# Machine-learning estimates (not first-principles results)

ML-DFT-r2SCAN run on Ca2Hf4AsO9F7 [P-3m1, No. 164] (remark: without LO-TO splitting) finished: highest phonon wavenumber at q = 0 (without LO–TO splitting) = 838 cm^-1
ML-DFT-r2SCAN run on Sr3CrN3 [Pmm2] (remark: without LO-TO splitting) finished: highest phonon wavenumber at q = 0 (without LO–TO splitting) = 791 cm^-1